Machine-learning estimates for known or invented materials (not calculations):

ML-r2SCAN+rVV10 run on Na (110)/LaInO3 (010) (orthorhombic perovskite structure) interface (remark: this method failed a lab check) finished: contact angle = 0 degrees
ML-r2SCAN+rVV10 run on Cu (111)/YSi (111) (CrB structure) interface (remark: this method failed a lab check) finished: contact angle = 68 degrees
ML-r2SCAN+rVV10 run on Ag (001)/Li3PO4 (010) (lithiophosphate structure) interface (remark: this method failed a lab check) finished: contact angle = 128 degrees
ML-r2SCAN+rVV10 run on Rh (001)/Mo2C (101) (ζ-Fe2N structure) interface (remark: this method failed a lab check) finished: contact angle = 56 degrees
ML-r2SCAN+rVV10 run on Cu (001)/PdSi (011) (MnP structure) interface (remark: this method failed a lab check) finished: contact angle = 64 degrees
ML-r2SCAN+rVV10 run on Sb (0001)/Pt-terminated PtCoO2 (0001) (delafossite structure) interface (remark: this method failed a lab check) finished: contact angle = 0 degrees
ML-r2SCAN+rVV10 run on Cu (111)/Ga2O3 (010) (β-gallia structure) interface (remark: this method failed a lab check) finished: contact angle = 95 degrees
ML-r2SCAN+rVV10 run on Pb (001)/LaGaO3 (100) (orthorhombic perovskite structure) interface (remark: this method failed a lab check) finished: contact angle = 82 degrees
ML-r2SCAN+rVV10 run on In (101)/MoO2 (100) (tugarinovite structure) interface (remark: this method failed a lab check) finished: contact angle = 30 degrees
ML-r2SCAN+rVV10 run on Zn(0001) on W2B(101) (CuAl2 structure) (remark: this method failed a lab check) finished: contact angle = 0 degrees
ML-r2SCAN+rVV10 run on Cu (111)/NiSi (111) (MnP structure) interface (remark: this method failed a lab check) finished: contact angle = 47 degrees
ML-r2SCAN+rVV10 run on Ca(111) on SiC(110) (zinc blende structure) (remark: this method failed a lab check) finished: contact angle = 0 degrees